These calculated values have been blurred a little, so none is exact

[approximate HSE] baddeleyite-type hafnium dioxide, V_O-Lu_Hf associate: binding energy of the complex (E_F at the CBM, isolated defects minus complex) = -0.32 eV
[approximate HSE] alpha-quartz silicon(IV) oxide, F_i-Sn_Si associate (remark: Sn_Si–F_i can rearrange into a lower defect; F_i can rearrange into a lower defect): binding energy of the complex ((Sn_Si–F_i)′ from Sn_Si^{×} + F_i′, isolated defects minus complex) = 1.13 eV
[approximate HSE] α-quartz germanium oxide, Al_Ge-Al_Ge associate: binding energy of the complex ((Al_Ge–Al_Ge)′ from Al_Ge′ + Al_Ge^{×}, isolated defects minus complex) = 1.01 eV
[approximate HSE] diamond cubic Si (Fd-3m), Ge on Si's site next to interstitial Cl: binding energy of the complex ((Ge_Si–Cl_i)^{×} from Ge_Si^{×} + Cl_i^{×}, isolated defects minus complex) = 0.06 eV
[approximate HSE] monoclinic HfZrO4 (hafnium zirconate) (Pc, No. 7), Si_Hf-Al_Hf associate, atomically ordered alloy (remark: the host may rearrange around Al_Hf–Si_Hf(+2); the host may rearrange around Al_Hf(+1)): binding energy of the complex ((Al_Hf–Si_Hf)^{••} from Al_Hf^{•} + Si_Hf^{•}, isolated defects minus complex) = 0.65 eV
[approximate HSE] zinc-blende gallium monoarsenide, V_Ga-Mg_Ga associate (remark: Mg_Ga–v_Ga can rearrange into a lower defect): ε(-3/-4) − E_v = 1.43 eV
[approximate HSE] rutile SnO2 (P42/mnm), Al on Sn's site next to Zn on Sn's site (remark: the host may rearrange around Al_Sn–Zn_Sn(0); the host may rearrange around Al_Sn–Zn_Sn(-1)): ε(0/-1) − E_v = 0.89 eV
[approximate HSE] θ-Al2O3 (C2/m), Mg on Al's site next to a vacancy of Al (remark: Mg_Al–v_Al can rearrange into a lower defect): binding energy of the complex (neutral defects, isolated defects minus complex) = 0.19 eV
[approximate r²SCAN] hexagonal SiC (carborundum) (P6_3mc, No. 186), diffusion of interstitial Ta, 4H, q=0, unpaired electrons: 1: migration energy for two-dimensional diffusion in the (0 0 1) plane = 1.93 eV
[approximate HSE] monoclinic InGaZnO4 (indium gallium zinc oxide) (P2/m, No. 10), V_O-N_O associate, atomically ordered alloy (remark: N_O–v_O(+6) may not be converged; N_O(+4) may not be converged): binding energy of the complex ((N_O–V_O)^{••••••} from N_O^{••••} + V_O^{••}, isolated defects minus complex) = -1.81 eV
[approximate HSE] h-boron nitride, O_N-O_N associate (remark: the host may rearrange around O_N–O_N(-2)): binding energy of the complex (E_F at the CBM, isolated defects minus complex) = 2.15 eV
[approximate r²SCAN] cubic Y2O3 (yttrium(III) oxide) (Ia-3, No. 206), diffusion of interstitial Be, bixbyite, q=+2: E_m (3D) = 1.78 eV
[approximate HSE] wurtzite gallium mononitride (P6_3mc, No. 186), Si_Ga-Ca_Ga associate: binding energy of the complex ((Ca_Ga–Si_Ga)^{•} from Ca_Ga^{×} + Si_Ga^{•}, isolated defects minus complex) = 0.27 eV
[approximate HSE] germanium-I, Si_Ge-N_Ge associate: binding energy of the complex ((N_Ge–Si_Ge)^{×} from N_Ge^{×} + Si_Ge^{×}, isolated defects minus complex) = 0.63 eV
[approximate HSE] monoclinic ZrO2 (P21/c), C on O's site next to N on O's site (remark: C_O–N_O(+7) may not be converged; C_O(+6) may not be converged; a level of C_O–N_O may be missing): binding energy of the complex ((C_O–N_O)^{•••••••} from C_O^{••••••} + N_O^{•}, isolated defects minus complex) = 0.24 eV
[approximate HSE] tetragonal HfSiO4 (hafnium(IV) silicate) (I4_1/amd, No. 141), Y_Hf-B_Si associate: ε(-1/-2) − E_v = 1.31 eV
[approximate r²SCAN] tetragonal InGaAs2 (P-4m2, No. 115), diffusion of interstitial Ni, ordered zinc-blende, q=+1, unpaired electrons: 1 (remark: The search reached its limit of time before it had tried every likely hop, so a lower path is likelier than usual): migration energy for two-dimensional diffusion in the (0 0 1) plane = 0.52 eV